Q: What does ML-DD-RSH-CAM give for a vacancy on the As sublattice in LiAlSiAs₂ (R3m, No. 160) (remark: further charges may be stable)?
A: The acceptor level (0/-1) above E_v is 0.7 eV.

Q: What does ML-DD-RSH-CAM give for Si on V's site in V2O3(SeO3)2 (P21/c) (remark: further charges may be stable)?
A: The acceptor level (0/-1) above E_v is 2.4 eV.